Predictions of a model fitted to DFT for materials that may not exist (not simulated directly)

amorphous (Nb₂O₅)₀.₄₁₂(Ta₂O₅)₀.₁₉₃(Al₂O₃)₀.₁₄₉(ZrO₂)₀.₂₄₆ by ML-r2SCAN+rVV10 (remark: a learned potential made the glass) → Young's modulus 87 GPa
amorphous Zr₇₃Te₂₇ (at.%) by ML-DFT-r2SCAN (remark: a learned potential made the glass; the modulus is about 15% above a fully relaxed glass's) → Young's modulus 75 GPa
amorphous Mo39Al24La21P16 oxide by ML-r2SCAN+rVV10 (remark: a learned potential made the glass) → Young's modulus 59 GPa
amorphous Sn26Sb26S24Se24 by ML-r2SCAN+rVV10 (remark: a learned potential made the glass) → Young's modulus 25.4 GPa
amorphous Hf77Lu13Ta5Zr5 oxide by ML-r2SCAN+rVV10 (remark: a learned potential made the glass) → Young's modulus 144 GPa
amorphous Ga44Hf34Ge22 oxide by ML-r2SCAN+rVV10 (remark: a learned potential made the glass) → Young's modulus 112 GPa
amorphous Ge₃₆Sb₂₆Se₃₈ (at.%) by ML-r2SCAN+rVV10 (remark: a learned potential made the glass) → Young's modulus 31.7 GPa
amorphous B₀.₃₇Si₀.₃₄Mg₀.₂₉O₀.₈₁N₀.₄₈ by ML-r2SCAN+rVV10 (remark: a learned potential made the glass) → Young's modulus 106 GPa
Fe₇₆W₅B₁₉ glass (at.%) by ML-DFT-r2SCAN (remark: a learned potential made the glass; the modulus is about 15% above a fully relaxed glass's) → Young's modulus 176 GPa
amorphous (SiO₂)₀.₅₉₂(B₂O₃)₀.₂₈₉(Na₂O)₀.₁₂ by ML-r2SCAN+rVV10 (remark: a learned potential made the glass) → Young's modulus 41.9 GPa
amorphous (B₂O₃)₀.₃₉₃(La₂O₃)₀.₂₄₆(BaO)₀.₃₆₁ by ML-r2SCAN+rVV10 (remark: a learned potential made the glass) → Young's modulus 55 GPa
Hf₇₇Sb₂₃ glass (at.%) by ML-r2SCAN+rVV10 (remark: a learned potential made the glass) → Young's modulus 101 GPa
amorphous Fe59Co26B10C5 by ML-DFT-r2SCAN (remark: a learned potential made the glass; the modulus is about 15% above a fully relaxed glass's) → Young's modulus 164 GPa
amorphous As69B21Zr10 oxide by ML-r2SCAN+rVV10 (remark: a learned potential made the glass) → Young's modulus 47.0 GPa
Ti₄₅Zr₃₈Al₁₇ glass (at.%) by ML-DFT-r2SCAN (remark: a learned potential made the glass; the modulus is about 15% above a fully relaxed glass's) → Young's modulus 88 GPa
amorphous SnO₂–In₂O₃–Ga₂O₃ (79.5 mol% SnO₂, 11.4 mol% In₂O₃, 9 mol% Ga₂O₃) by ML-r2SCAN+rVV10 (remark: a learned potential made the glass) → Young's modulus 126 GPa
amorphous (Al₂O₃)₀.₃₅₇(MgO)₀.₄₈₆(B₂O₃)₀.₀₇₁(SiO₂)₀.₀₈₆ by ML-r2SCAN+rVV10 (remark: a learned potential made the glass) → Young's modulus 122 GPa
amorphous (Nb₂O₅)₀.₆₉(Ga₂O₃)₀.₂₁(Ta₂O₅)₀.₁ by ML-r2SCAN+rVV10 (remark: a learned potential made the glass) → Young's modulus 70 GPa
amorphous BaO–MgO (58 mol% BaO, 42 mol% MgO) by ML-r2SCAN+rVV10 (remark: a learned potential made the glass) → Young's modulus 53 GPa
amorphous Ge₅₅Te₉S₃₆ (at.%) by ML-r2SCAN+rVV10 (remark: a learned potential made the glass) → Young's modulus 39.1 GPa
amorphous Ta65Fe22Hf13 oxide by ML-r2SCAN+rVV10 (remark: a learned potential made the glass) → Young's modulus 96 GPa
amorphous (In₂O₃)₀.₄₈₇(P₂O₅)₀.₂₂₂(ZnO)₀.₂₉₁ by ML-r2SCAN+rVV10 (remark: a learned potential made the glass) → Young's modulus 87 GPa
amorphous (Nb₂O₅)₀.₈₅₂(TiO₂)₀.₁₄₈ by ML-r2SCAN+rVV10 (remark: a learned potential made the glass) → Young's modulus 67 GPa
Sn₃₈Ga₃₅Ag₂₇ glass (at.%) by ML-r2SCAN+rVV10 (remark: a learned potential made the glass) → Young's modulus 48.9 GPa
amorphous Ta₇₆N₂₄ (at.%) by ML-DFT-r2SCAN (remark: a learned potential made the glass; the modulus is about 15% above a fully relaxed glass's) → Young's modulus 208 GPa
amorphous In₂₃Si₄₄Te₃₃ (at.%) by ML-r2SCAN+rVV10 (remark: a learned potential made the glass) → Young's modulus 41.2 GPa
amorphous Ge₂₉As₈Se₃₀S₃₃ (at.%) by ML-r2SCAN+rVV10 (remark: a learned potential made the glass) → Young's modulus 17.3 GPa
Co₇₀Fe₁₇Zr₁₃ glass (at.%) by ML-DFT-r2SCAN (remark: a learned potential made the glass; the modulus is about 15% above a fully relaxed glass's) → Young's modulus 144 GPa
amorphous (ZrO₂)₀.₉₆₉(Ta₂O₅)₀.₀₃₁ by ML-r2SCAN+rVV10 (remark: a learned potential made the glass) → Young's modulus 138 GPa
amorphous As₃₄Se₁₇S₄₉ (at.%) by ML-r2SCAN+rVV10 (remark: a learned potential made the glass) → Young's modulus 13.8 GPa
amorphous La55Nb36Hf9 oxide by ML-r2SCAN+rVV10 (remark: a learned potential made the glass) → Young's modulus 83 GPa
amorphous Cu₂₂B₅₀N₂₈ (at.%, 1.436 g/cc) by ML-r2SCAN+rVV10 (remark: a learned potential made the glass) → Young's modulus 78 GPa